Machine-learning estimates, not calculations

compound  system  theory  binding energy (positive if they attract) (between neutral defects) [eV]
4H-SiC  substitutional boron on the carbon sublattice paired with chlorine at a silicon site  ML-estimated HSE06  3.44